Estimated by a model fitted to DFT

cubic KZnF3 (110) with a cubic IrP3 (110) overlayer was studied in ML-predicted r2SCAN+rVV10, where its W_sep equals 0.93 J/m².
ε-ZnO2H2 (001) with a rhombohedral B6As (0001) overlayer was studied in ML-predicted r2SCAN+rVV10, where its W_sep equals 2.6 J/m².